According to an ML model of a dielectric-dependent hybrid + SOC, Sr0.5Pb0.5Zr0.75Ti0.25O3/KTaO3 on KTa0.5Sb0.5O3(001) (remark: this method failed a lab check) has a VBO (Sr0.5Pb0.5Zr0.75Ti0.25O3 relative to KTaO3) of 1.09 eV.
According to ML-r²SCAN+U, trivanadium pentoxide (Fd-3m) (remark: without LO-TO splitting) has a highest Γ-point phonon frequency of 713 cm⁻¹.
At the ML-r2SCAN level, a (111) slab of CuBe2NiS4 (I-42m) shows a surface energy of 0.73 J m⁻².
At the ML-r2SCAN level, amorphous Sn39In33Ag28 oxide (remark: a learned potential made the glass) shows a dielectric constant κ (static) of 16.2.
At the ML-r2SCAN level, Pd3NiSi8 (Pm-3m) shows an electrical resistivity at 300 K of 16.6 micro-ohm cm.
According to ML-HSE06, amorphous Sr17.7Si13.4Mg12.1O56.7 (remark: a learned potential made the glass) has a predicted band gap E_g including band-tail states of 5.00 eV.
At the ML-r²SCAN+rVV10 level, SrRuSb2 (P4/nmm) shows a rigidity modulus of 32.8 GPa.
At the ML-r²SCAN with HSE06 band edges level, Nb3Sb on GaN(000-1) (remark: this method failed a lab check) shows an n-type Schottky barrier height of 0.64 eV.
At the ML-r²SCAN+rVV10 level, paired Se-on-S and S-on-Se antisites in CuScSnSe2S (Cmcm) (charge: 0) shows a total energy change on exchanging the positions of two nearby atoms of 0.09 eV.
According to ML-r2SCAN, LaZr2Se (P4/nmm) has a rigidity modulus of 35.4 GPa.
At the ML-HSE06 level, In8O7 (I-4m2) shows a predicted band gap of 0.86 eV.
According to ML-r²SCAN+rVV10, amorphous Hf91Al9 oxide (remark: a learned potential made the glass) has a formation energy relative to the pure elements of -3.69 eV per atom.
According to ML-r2SCAN, silver indium oxide (Pna2_1) has an optical dielectric constant of 6.22.
At the ML-r²SCAN with HSE06 band edges level, C incorporated on the O sublattice (C_O) in β-bismuth trioxide (remark: further charges may be stable) shows an E(0/+) - E_VBM of 2.13 eV.
At the ML-r²SCAN+rVV10 with HSE06 band edges level, P63/mmc Ti3AlC2(0001) on P63/mmc BN(0001) (remark: this method failed a lab check) shows an n-type Schottky barrier height of 1.84 eV.
According to ML-HSE06, on the structure from r²SCAN, Rb3Lu(AsO4)2 (P-3m1) has an ε_∞ (HSE06) of 2.73.
At the ML-r²SCAN+rVV10 level, amorphous SbSe (atomic ratio Sb:Se = 86:14) (remark: a learned potential made the glass) shows a Young's modulus of 30.1 GPa.
According to ML-r2SCAN, a (013) slab of ordered RhSb0.25As0.75 (Pm) has a surface energy of 1.06 J m⁻².
According to ML-r2SCAN, a (101) slab of KNbP2 (I-42d) has a VBM depth below vacuum of 3.84 eV.
At the ML-r2SCAN level, La3Bi5Sc7IrO24 (P1) shows an effective mass of electrons of 1.03 m0.
According to an ML model of the study of adsorption in HSE06+D4 (starting from r²SCAN's structures), a (110) slab of BeGeAs2 (I-42d) has a N adsorption energy (HSE06+D4) of 0.67 eV.
According to ML-r2SCAN, Li2SrGeS4 (I-42m) has a predicted band gap of 2.68 eV.
According to ML-r2SCAN, a (001) slab of ordered PtSe1.5S0.5 (C2/c) has a DFT-r2SCAN adsorption energy of atomic chlorine of 0.54 eV.
At the ML-r²SCAN with HSE06's shift level, amorphous Y15.5Al12.7Si11.5O50N10.2 (remark: a learned potential made the glass; this method failed a lab check) shows a predicted E_Tauc of 4.92 eV.